Compound  Theory  Remark  ΦBp [eV]
AlGaAs₂(110) with a Nb₃Sb overlayer  ML-r2SCAN with HSE06 band edges  this method failed a lab check  0.90
4H-SiC(0001) with a Ti₃Pd₅ overlayer  ML-r2SCAN with HSE06 band edges  this method failed a lab check  1.78
InAlP₂(001) with a TaB overlayer  ML-r2SCAN with HSE06 band edges  this method failed a lab check  1.15
W5Si3 on BAs(110)  ML-r2SCAN with HSE06 band edges  this method failed a lab check  0.36
Si(110) with a W₅Si₃ overlayer, with segregated Hf  ML-r2SCAN with HSE06 band edges  this method failed a lab check  0.71
PdTe on 3C-SiC(110)  ML-r2SCAN with HSE06 band edges  this method failed a lab check  1.68
ScAl3 on diamond(111)  ML-r2SCAN with HSE06 band edges  this method failed a lab check  1.15
Ge(110) with a RuAl overlayer  ML-r2SCAN with HSE06 band edges  this method failed a lab check  0.02
6H-SiC(0001̄) with a Lu₅Si₃ overlayer  ML-r2SCAN with HSE06 band edges  this method failed a lab check  1.61
GaAs(110) with an YCo₅ overlayer  ML-r2SCAN with HSE06 band edges  this method failed a lab check  0.72
GaN(0001) with an YCu₅ overlayer  ML-r2SCAN with HSE06 band edges  this method failed a lab check  2.16
TaB2 on c-BN(001)  ML-r2SCAN with HSE06 band edges  this method failed a lab check  2.93
Ni3Si on InGaAs2(110)  ML-r2SCAN with HSE06 band edges  this method failed a lab check  0.63
AlN(101̄0) with a Mo₃Os overlayer  ML-r2SCAN with HSE06 band edges  this method failed a lab check  2.94
La5Si3 on 4H-SiC(000-1)  ML-r2SCAN with HSE06 band edges  this method failed a lab check  1.16
Si(111) with a TaRh₃ overlayer, with segregated C  ML-r2SCAN with HSE06 band edges  this method failed a lab check  0.40
GaSb(110) with a CaAu₅ overlayer  ML-r2SCAN with HSE06 band edges  this method failed a lab check  0.21
SiGe(110) with a HfMo₂ overlayer  ML-r2SCAN with HSE06 band edges  this method failed a lab check  0.48
LaZn5 on diamond(110)  ML-r2SCAN with HSE06 band edges  this method failed a lab check  1.18
InAlP₂(001) with a Zr₆FeAl₂ overlayer  ML-r2SCAN with HSE06 band edges  this method failed a lab check  1.34
SiGe(110) with a GeAs₂ overlayer  ML-r2SCAN with HSE06 band edges  this method failed a lab check  0.44
NiSb2 on AlAs(001)  ML-r2SCAN with HSE06 band edges  this method failed a lab check  1.02
GaAs(001) with a V₅Si₃ overlayer  ML-r2SCAN with HSE06 band edges  this method failed a lab check  0.56
LaTe on InGaP2(110)  ML-r2SCAN with HSE06 band edges  this method failed a lab check  0.92